Learned estimates of DFT results for real and hypothetical materials (not calculations).

Cu(111) deposited on LiNbO3(11−20) (lithium niobate structure) by ML-r2SCAN+rVV10 with HSE06 band edges → n-type Schottky barrier 0.8 eV
Al3Sc(111) deposited on LaScO3(010) (orthorhombic perovskite structure) by ML-r2SCAN+rVV10 with HSE06 band edges → n-type Schottky barrier 2.3 eV